crystal & space group & method & predicted band gap [eV] \\
\hline
Re$_{2}$SrBa$_{3}$K$_{2}$O$_{12}$ & P4/mmm & ML-DFT-HSE06 & 2.8 \\
InRuSr$_{2}$N & P4/mmm & ML-DFT-HSE06 & 0.0 \\
PuBrCl$_{3}$ & Pbca & ML-DFT-HSE06 & 2.0 \\
WGaLa$_{2}$CN$_{3}$ & P$\bar{1}$ & ML-DFT-HSE06 & 0.1 \\
IrPSe & Pmn2$_{1}$ & ML-DFT-HSE06 & 1.4 \\
ZnBON & Pna2$_{1}$ & ML-evGW0 & 5.4 \\
Ba$_{3}$H$_{2}$Si$_{2}$O$_{6}$ & Pmn2$_{1}$ & ML-DD-r2SCANH with spin-orbit coupling & 7.6 \\
Mg$_{2}$SCl$_{2}$ & R$\bar{3}$m & ML-GW (G₀W₀@r2SCAN) & 6.5 \\
Hf$_{4}$RaSe$_{8}$ & R$\bar{3}$m & ML-DFT-HSE06 & 0.0 \\
CaNaAs & Pnma & ML-GW (G₀W₀@r2SCAN) & 2.6 \\
Ca7LuF16 & Fm-3m & ML-PBE0 & 1.6 \\
Ga$_{3}$InS$_{6}$ & P2$_{1}$/c & ML-DFT-HSE06 & 2.9 \\
ThBaCl$_{6}$ & Pmma & ML-DFT-HSE06 & 5.1 \\
Mo$_{11}$Hg$_{2}$O$_{20}$ & P1 & ML-DFT-HSE06 & 1.0 \\
LiLa$_{6}$PRh$_{3}$Au$_{6}$ & Pmmm & ML-DFT-HSE06 & 0.0 \\
Zn$_{4}$CdS$_{5}$ & P3m1 & ML-HSE06+D3 & 2.7 \\
Tl$_{2}$SrC$_{2}$O$_{6}$ & R$\bar{3}$m & ML-GW (G₀W₀@r2SCAN) & 5.7 \\
Al$_{4}$Mg$_{3}$N$_{6}$ & Iba2 & ML-DFT-HSE06 & 3.5 \\
BaSe & P63/mmc & ML-HSE06+D3 & 2.7 \\
WNb$_{3}$S$_{8}$ & R3m & ML-DFT-HSE06 & 0.0 \\
Pb$_{2}$Bi$_{4}$Ga$_{2}$Ca$_{2}$O$_{17}$ & P4/mmm & ML-DFT-HSE06 & 0.0 \\
Ta$_{2}$Te$_{5}$ & Pnma & ML-DFT-HSE06 & 0.0 \\
CsSnP & P4/nmm & ML-DFT-HSE06 & 0.9 \\
SnMnCa$_{2}$O$_{6}$ & R3 & ML-DFT-HSE06 & 3.3 \\